Surrogate-model predictions

Within surrogate HSE06, the (Feᵢ + Nᵢ) complex in monoclinic HfO₂ [P2₁/c] (remark: shallow levels aren't counted) is found to have a transition level above valence band (+5/+4) of 1.22 eV.

An interstitial nickel atom neighboring an interstitial vanadium atom in h-BN [P6₃/mmc] was studied in estimated HSE06 (remark: shallow levels aren't counted), where its transition level above valence band (+3/+2) equals 0.87 eV.

Sr on Si's site next to interstitial vanadium (V, which isn't a vacancy) in diamond cubic Si [Fd-3m] was studied in estimated HSE06 (remark: shallow levels aren't counted), where its transition level above valence band (+2/+1) equals 0.17 eV.

Interstitial Cr next to interstitial H in alpha-quartz SiO2 [P3221] was studied in estimated HSE06 (remark: shallow levels aren't counted), where its transition level above valence band (+1/0) equals 4.64 eV.